According to ML-r2SCAN meta-GGA, the largely disordered PtTi–a-SiO$_2$ interface (remark: a learned potential made the glass; this method failed a lab check) has a WF_eff of 3.93 eV.
At the ML-r2SCAN+rVV10 level, melt-quenched amorphous SrBO$_x$N$_y$ (Sr:B = 59:41, O:N = 93:7) (remark: a learned potential made the glass) shows a dens. of 3.91 g cm⁻³.
According to ML-r2SCAN+rVV10, a film of Fm-3m SrTe(100) on I4/mmm La$_2$BiO$_2$(101) (remark: this method failed a lab check) has a work of separation per unit area of 0.74 J m⁻².
At the ML-r2SCAN meta-GGA level, C$_9$NaNb$_2$V$_7$ [#10] shows a shear modulus of elasticity of 133 GPa.